Q: What does ML-DFT-HSE06 give for the point defect Se_i in tetragonal HgK2Se2 [I4/mmm, no. 139] (remark: further charges may be stable)?
A: The transition level above valence band (+1/0) is 0.3 eV.

Q: What does ML-DFT-HSE06 give for Lu2(SBa4)3 [R-3]?
A: The estimated band gap is 0.0 eV.

Q: What does ML-r2SCAN with HSE06 band edges give for a RhTe2/GaN(0001) Schottky contact (remark: this method failed a lab check)?
A: The electron barrier is 0.4 eV.

Task: estimate the ML-r2SCAN with HSE06 band edges result for a Mg2La/SiGe(110) Schottky contact (remark: this method failed a lab check).
Answer: electron barrier 0.6 eV

Task: estimate the ML-DFT-r2SCAN result for rhombohedral Ga9Mg3B36C [R3m, no. 160].
Answer: static dielectric constant 20

Task: estimate the ML-DFT-r2SCAN result for tetragonal MoFe2 [I4/mmm, no. 139].
Answer: plasma frequency 5.0 eV

Q: What does ML-DFT-r2SCAN give for orthorhombic C3H10Cd2N2Se2 [Cmc21, no. 36] (at 300 K)?
A: The isotopically pure lattice thermal conductivity is 1.2 W/(m K).

Q: What does ML-r2SCAN on a learned potential's paths give for Al migration by the vacancy mechanism in ReAlGe [P4/nmm] (charge: 3, path: the easiest)?
A: The migration barrier is 1.3 eV.